ML-r²SCAN+rVV10 gives Pb₈Ga₆Te₂₅ (Pm-3m) an incompressibility of 30.9 GPa.
ML-DFT-r2SCAN gives Lu2Hf2O5S2 (I4/mmm) an incompressibility of 144 GPa.